# Machine-learning estimates for materials that may not exist

| formula | space group | case | functional | remark | result |
|---|---|---|---|---|---|
| zinc molybdenum nitride Zn3MoN4 | No. 31 | (010) surface plane | ML-DFT (LDA) | - | ionization potential (IP) 5.63 eV |
| aluminum tin phosphide AlSn6P | No. 160 | - | ML-hybrid DFT (HSE06) | - | predicted energy gap 0.33 eV |
| lanthanum copper germanide La4CuGe | No. 97 | - | ML-DFT (r2SCAN) | - | plasma frequency ωp 2.42 eV |
| Ca2Mn2As2O | No. 12 | - | ML-hybrid DFT (HSE06) | - | high-frequency dielectric constant ε∞ 7.97 |
| strontium aluminum oxide SrAl4O7 | No. 62 | 300 K | ML-DFT (r2SCAN) | - | lattice thermal conductivity without isotope scattering 2.24 W/mK |
| bilayer V2FeS6 | - | - | ML-r2SCAN+rVV10 | this method failed a lab check | interfacial work of separation 0.356 J m-2 |
| intermetallic Nb4NiMn (211) surface | No. 124 | - | ML-RPBE | - | RPBE adsorption energy of O -2.48 eV |
| CdAlSbSe | No. 160 | interstitial Ag atom | an ML model of the study of a defect (r2SCAN, against HSE06's band edges) | further charges may be stable | defect formation energy at mid-gap under the most favorable growth conditions 0.99 eV |